Output of a DFT surrogate for possibly hypothetical materials (not simulated directly).

Cmcm YSi(001) on P42/mnm SnO2(110) was studied in ML-r2SCAN+rVV10 (remark: this method failed a lab check), where its work of separation equals 2.2 J/m². Within ML-r2SCAN+rVV10, Ba4Sr2Bi3Sb6Pd3Au4 [P-6m2] is found to have an estimated band gap of 0.0 eV. Li$_3$Sc$_3$HfSe$_8$ [No. 166] was studied in ML-r2SCAN, where its electron effective mass equals 0.6 electron masses. Fe$_{0.63}$Si$_{0.13}$B$_{0.24}$ amorphous alloy was studied in ML-r2SCAN (remark: a learned potential made the glass), where its density equals 6.8 g/cm³. Hf in Al at 400 K was studied in ML-r2SCAN, where its free energy of segregation to grain boundaries equals -0.4 eV. Within ML-r2SCAN+rVV10, Si2H5C6N2F3 [P32] is found to have an estimated band gap of 3.6 eV. tetragonal Hf$_3$Te$_2$ (001)/monoclinic Ba$_2$ZnO$_3$ (001) was studied in ML-r2SCAN+rVV10 with HSE06 band edges (remark: this method failed a lab check), where its electron barrier equals 2.7 eV. Within ML-HSE06, Ba$_2$NiRu$_3$O$_{12}$ [No. 12] is found to have an estimated band gap of 0.3 eV. Within ML-r2SCAN+U, MnInO(AsO$_4$) [No. 2] is found to have an electron effective mass of 0.4 electron masses. Within ML-r2SCAN, Tb2MgHo2 [P4/mbm] is found to have a shear modulus of 24 GPa. SrPdNiIn$_2$ [No. 119] was studied in ML-r2SCAN, where its estimated band gap equals 0.0 eV. Within ML-r2SCAN+rVV10, the (130) facet of InGa$_3$S$_5$ [No. 5] is found to have a surface energy of 0.5 J/m².